Estimates from a network trained on simulations for known or invented materials (not simulated directly).

[ML-r2SCAN meta-GGA] tetragonal Ca2LaB18 in P4/mmm, #123: Poisson's ratio = 0.220
[ML-r2SCAN+rVV10 and r2SCAN] triclinic Sn3Ga3V4Ta3O28 in P-1, #2: mean LO phonon frequency ωLO = 70.3 meV
[ML-r2SCAN meta-GGA] orthorhombic LaLi2NaP2 in I222, #23: theoretical density = 3.33 g/cc
[ML-r2SCAN shifted to the HSE06 gap] tetragonal CrCoSiAuF12 in I-42d, #122: birefringence in the long-wavelength limit = 0.058